According to ML-r2SCAN+rVV10, a-Si51B27N5O17 (ρ = 2.080 g/cm³) (remark: a learned potential made the glass) has a Young's modulus (Y) of 101 GPa.